Output of a DFT surrogate for possibly hypothetical materials (not first-principles results):

When Ag2AlInO4 in P-3m1 is calculated with ML-r2SCAN meta-GGA, the hole polaron coupling constant (Froehlich alpha) is 2.1.